Machine-learning estimates, not calculations

formula & method & remark & work per unit area to separate the interface into two free surfaces [J m⁻²] \\
\hline
orthorhombic YSi(010) on an orthorhombic Co$_{2}$Si(100) substrate & ML-estimated r²SCAN+rVV10 & - & 3.8 \\
orthorhombic YSi(001) on a B2 ErMg(100) substrate & ML-estimated r²SCAN+rVV10 & - & 2.06 \\
monoclinic CuAl(001) on a cubic CsAu(110) substrate & ML-estimated r²SCAN+rVV10 & this method failed a lab check: work of separation & 1.19 \\
tetragonal Pt$_{3}$Ge(211) on a cubic TiN(100) substrate & ML-estimated r²SCAN+rVV10 & - & 2.06 \\
Pm-3n Nb3Pt(111) on Fd-3m C(111) & ML-estimated r²SCAN+rVV10 & this method failed a lab check: work of separation & 5.39 \\
I41/amd YSi2(103) on Fd-3m YPt2(100) & ML-estimated r²SCAN+rVV10 & - & 2.94 \\
bcc Li(100) on a hexagonal MnTe(10$\bar{1}$0) substrate & ML-estimated r²SCAN+rVV10 & this method failed a lab check: work of separation & 1.36 \\
tetragonal CoPt(101) on a cubic CdTe(111)A substrate & ML-estimated r²SCAN+rVV10 & this method failed a lab check: work of separation & 1.33 \\
trigonal SrMg$_{2}$As$_{2}$(0001) on a hexagonal WSe$_{2}$(0001) substrate & ML-estimated r²SCAN+rVV10 & - & 0.42 \\
hexagonal TaS$_{2}$(0001) on a hexagonal Ru$_{2}$B$_{3}$(10$\bar{1}$0) substrate & ML-estimated r²SCAN+rVV10 & - & 2.04 \\
monoclinic Pd$_{7}$Se$_{2}$(001) on a MAX-phase Ti$_{2}$GaN(0001) substrate & ML-estimated r²SCAN+rVV10 & - & 4.33 \\
Fd-3m MgCu2(100) on P4132 Mo3Al2C(100) & ML-estimated r²SCAN+rVV10 & - & 3.63 \\
trigonal PtS$_{2}$(0001) on a cubic GaSb(110) substrate & ML-estimated r²SCAN+rVV10 & - & 0.26 \\
trigonal TiS$_{2}$(0001) on a zinc-blende BeTe(110) substrate & ML-estimated r²SCAN+rVV10 & - & 0.23 \\
P21212 Pd7Se4(110) on F-43m BP(111)A & ML-estimated r²SCAN+rVV10 & this method failed a lab check: work of separation & 2.57 \\
cubic ScSb(100) on a trigonal CaCd$_{2}$P$_{2}$(10$\bar{1}$1) substrate & ML-estimated r²SCAN+rVV10 & this method failed a lab check: work of separation & 0.85 \\